{"compound": "NH4PO2F2", "space_group": "Pnma", "system": "(100) surface", "method": "ML-r2SCAN+rVV10", "specific surface energy [J/m^2]": 0.2}